## Tm0.6Y0.4O1.29N0.14/4H-SiC insulator-semiconductor interface
ML-r2SCAN with hybrid band edges results
remark: a learned potential made the glass; this method failed a lab check; 4f levels left out
conduction band offset (CBO, barrier for electrons): 0.0 eV

## La3PtO (P63/mcm)
ML-r2SCAN+rVV10 results
B0: 71 GPa

## KNb0.5Sb0.5O3/Ba0.5Ca0.5Hf0.25Sn0.75O3 on KTaO3(001)
an ML model of a dielectric-dependent hybrid + spin-orbit coupling results
remark: this method failed a lab check
conduction band offset of the second layer with respect to the first layer: 0.6 eV

## BeHf3S6 (beryllium hafnium sulfide) (I4_1/amd, no. 141), (001) facet
ML-r2SCAN+rVV10 results
workfunction: 4.4 eV

## PbSnP4N8(001) (Cm, no. 8), from the bulk band edges
ML-r2SCAN+rVV10 results
E_vac − E_VBM: 5.4 eV

## K2UPuO6 (Fm-3m), K on U's site
ML-r2SCAN with HSE06 band edges results
remark: further charges may be stable
(-1/0) acceptor level above the valence band: 0.8 eV

## amorphous Si65Pt35 oxide
ML-r²SCAN results
remark: a learned potential made the glass
low-frequency dielectric constant: 5.7

## Tl2GeTe4 (P321, no. 150)
ML-r2SCAN+rVV10 results
predicted band gap: 0.6 eV

## Sn5Ge10Te24 (Pm-3, no. 200), for T = 300 K
ML-r²SCAN results
phonon thermal conductivity of the isotopically pure crystal: 0.4 W/m-K

## HfZr3Cu4 intermetallic (Cm, no. 8)
ML-r²SCAN results
modulus of rigidity: 36 GPa

## Sc3Bi2Te (scandium bismuth telluride) (P6_3/mmc, no. 194)
ML-HSE results
predicted band gap: 0.0 eV

## RuO2 (101) (rutile structure) with a Pd (111) overlayer
ML-r2SCAN+rVV10 results
remark: this method failed a lab check
work of interfacial separation per unit area: 2.1 J/m²

## Lu5InCu5Te10S2 (I4/mcm, no. 140)
ML-r²SCAN results
B0: 56 GPa

## CaLaAgTe2Se (Cmcm), at 300 K
ML-r2SCAN+rVV10 results
phonon thermal conductivity of the isotopically pure crystal: 1.2 W/m-K

## TaSn3S8 (tantalum tin sulfide) (P-6m2, no. 187)
ML-HSE results
predicted band gap: 0.0 eV

## Hf9Ta6O5 (hafnium tantalum oxide) (C2/m, no. 12), (20-1) facet
ML-r²SCAN results
specific surface energy: 2.1 J/m²

## Si25.5Al8.1Ti3.3O49.1N13.9 glass
ML-r²SCAN results
remark: a learned potential made the glass
formation energy per atom: -2.5 eV per atom

## In4Si (P-3)
ML-HSE results
predicted band gap: 0.0 eV

## In13Ga2 intermetallic (P-1, no. 2)
ML-r²SCAN results
intraband plasma frequency: 7.0 eV

## CeNi3Zn2 intermetallic (P6/mmm, no. 191)
ML-HSE results
predicted band gap: 0.0 eV

## interface of In0.625Ga0.375As0.875P0.125 with InxAl1−xAs (x = 0.625), pseudomorphic on GaAs0.4375Sb0.5625(001)
ML-HSE06 + spin-orbit coupling results
remark: this method failed a lab check
conduction band offset of the second layer with respect to the first layer: 0.4 eV

## P63/mmc Zn(0001) on Pnma MoO3(100)
ML-r2SCAN+rVV10 with HSE06 band edges results
remark: this method failed a lab check
Schottky barrier Φn: 0.3 eV

## MoIr on BP(001)
ML-r2SCAN with HSE06 band edges results
remark: this method failed a lab check
Schottky barrier Φn: 1.2 eV

## lithium niobate (LiNbO3) (R3c, no. 161)
ML-G0W0 with spin-orbit coupling results
predicted band gap: 5.3 eV

## NdAc7O8Te4 (P2_1/m, no. 11)
ML-r²SCAN results
B0: 67 GPa

## In0.9375Al0.0625P/AlAs0.375P0.625 on GaAs(001)
ML-HSE06 + spin-orbit coupling results
remark: this method failed a lab check
valence band offset of the first layer with respect to the second layer: 0.4 eV

## ErYO2Cl2 (P3m1, no. 156), temperature: 300
ML-r2SCAN+D4 results
average lattice thermal conductivity κL at room temperature without isotope scattering (Boltzmann transport equation, r2SCAN): 12 W/m-K

## Mg2Ni5B4 (magnesium nickel boride) (Fmmm, no. 69)
ML-r²SCAN results
predicted band gap: 0.0 eV

## NbNi5Zn2 intermetallic (P6_3/mmc, no. 194)
ML-r²SCAN results
predicted band gap: 0.0 eV

## MgRuSc2 intermetallic (Cmcm, no. 63), (010) facet
ML-r²SCAN results
*NH3 adsorption energy ΔE from r2SCAN: -0.7 eV

## Cs2SrSnO3 (cesium strontium tin oxide) (P2_1/m, no. 11)
ML-r²SCAN results
remark: without LO-TO splitting
highest phonon wavenumber at q = 0 (without LO–TO splitting): 595 cm-1

## Mo3Al on amorphous HfSiO4
ML-r²SCAN results
remark: a learned potential made the glass; this method failed a lab check
effective work function (EWF): 4.1 eV